# A fitted model's guesses (not first-principles results)

[ML-r2SCAN+rVV10] VRuRhGa (#216), (3 1 1) surface: workfunction = 4.33 eV
[ML-DFT (r2SCAN)] NaPb2OsO6 (P21/c), (100) surface: workfunction = 4.30 eV
[ML-DFT (r2SCAN)] Zr4NbAg3 (#140), (2 1 1) surface: workfunction = 3.76 eV
[ML-DFT (r2SCAN)] La3Sc2 (#166), (01-12) surface: workfunction = 2.93 eV
[ML-DFT (r2SCAN)] HfRh6In5 (#65), (0 0 1) surface: workfunction = 4.31 eV
[ML-DFT (r2SCAN)] Ga4GeAs4Pd7 (#143), (11-20) surface: workfunction = 4.71 eV
[ML-DFT (r2SCAN)] Tm3Pd10Au14 (#194), (10-11) surface: workfunction = 4.75 eV
[ML-DFT (r2SCAN)] La3Si9Ir5 (#140), (1 1 2) surface: workfunction = 3.70 eV
[ML-DFT (r2SCAN)] Zr12CSi3 (Pmmm), (102) surface: workfunction = 3.47 eV
[ML-DFT (r2SCAN)] Ru2Ga (#189), (30-32) surface: workfunction = 4.71 eV
[ML-DFT (r2SCAN)] TiRh2Zn (#225), (1 1 0) surface: workfunction = 4.58 eV
[ML-DFT (r2SCAN)] Pd2Cd (#139), (1 0 1) surface: workfunction = 4.53 eV
[ML-r2SCAN+rVV10] LaNb2Os2 (#139), (1 1 2) surface: workfunction = 3.62 eV
[ML-r2SCAN+rVV10] Bi2Al2Te5 (#164), (01-12) surface: workfunction = 4.44 eV
[ML-DFT (r2SCAN)] Ta5Si6Ge (Immm), (123) surface: workfunction = 4.46 eV
[ML-r2SCAN+rVV10] Na3SrGa3Ge7Pd (#123), (2 1 1) surface: workfunction = 3.74 eV